# Surrogate-model predictions for materials that may not exist

Q: What does ML-BEEF-vdW, on RPBE's structures give for the (10-10) surface plane of Nb4Ge3 (space group P63/mcm, no. 193)?
A: The BEEF-vdW adsorption energy of CO is -1.92 eV.

Task: estimate the ML-r2SCAN+rVV10 result for GeHgMnSnSe4 (space group I-4).
Answer: average electron effective mass 0.30 m₀